Estimates from a network trained on simulations for real and hypothetical materials:

Q: What does ML-r2SCAN give for Pd2CuZn5 [I4/mmm]?
A: The rigidity modulus is 39 GPa.

Task: estimate the ML-HSE06 with spin–orbit coupling result for the junction between AlAs1−xPx (x = 0.4375) and GaP1−xSbx (x = 0.6875), (110) orientation, at the in-plane lattice constant of GaAs (remark: this method failed a lab check).
Answer: E_v(first layer) - E_v(second layer) -1.5 eV

Q: What does ML-r2SCAN give for amorphous Ge32As18Se50 (remark: a learned potential made the glass)?
A: The zero-frequency dielectric constant is 13.

Q: What does ML-HSE06 give for Rb8InPdClF6 [Pmn21]?
A: The predicted E_g is 1.2 eV.

Task: estimate the ML-r2SCAN result for InZnCa3 [Cmcm, orthorhombic].
Answer: bulk elastic modulus 30 GPa

Task: estimate the ML-r2SCAN result for Ga2PdRh2 [P4/mbm, tetragonal].
Answer: bulk resistivity at room temperature 19 uOhm cm

Q: What does ML-r2SCAN give for the B5O3P3(101) surface [Cc, monoclinic]?
A: The surface formation energy is 1.1 J m⁻².

Q: What does ML-r2SCAN give for Ca2NbN3 [C2/c]?
A: The predicted E_g is 1.9 eV.

Task: estimate the ML-r²SCAN+rVV10 result for Ba12Y5Sb5Te8 [P213].
Answer: predicted E_g 0.0 eV

Q: What does ML-r2SCAN give for the wolframite-type W2ScNaO8(010) surface?
A: The surface formation energy is 0.5 J m⁻².

Task: estimate the ML-r²SCAN with hybrid band edges result for the amorphous Sn0.6Al0.4Te1.8–4H-SiC interface (remark: a learned potential made the glass; this method failed a lab check).
Answer: conduction band offset (insulator relative to the semiconductor) 0.3 eV

Task: estimate the ML-r2SCAN result for amorphous W20Fe10B70 (remark: a learned potential made the glass).
Answer: formation energy E_f 0.0 eV atom⁻¹

Task: estimate the ML-r2SCAN result for the Ir(F) alloy at 400 K.
Answer: ΔG_seg at grain boundaries -1.6 eV

Q: What does ML-r²SCAN+rVV10 give for the MgAl2O4(001)–NiAl(110) interface (remark: this method failed a lab check)?
A: The ideal work of separation is 0.6 J m⁻².

Q: What does ML-HSE06 with spin–orbit coupling give for the junction between In0.125Al0.625Ga0.25As and Si1−xGex (x = 0.21875), (001) orientation, at the in-plane lattice constant of Si0.25Ge0.75 (remark: this method failed a lab check)?
A: The E_c(second layer) - E_c(first layer) is -0.6 eV.

Q: What does ML-r²SCAN+rVV10 give for amorphous 90.7HfO2·5.5Nb2O5·3.8Al2O3 (remark: a learned potential made the glass)?
A: The modulus of elasticity is 145 GPa.